compound; symmetry; case; functional; remark; formation energy with Fermi level in mid gap [eV]
Zr3Sr4O10; I4/mmm, No. 139; substitutional H impurity at the O site (HO), under the most favorable growth conditions for the defect; ML-r²SCAN with HSE06 band edges; further charges may be stable; -0.30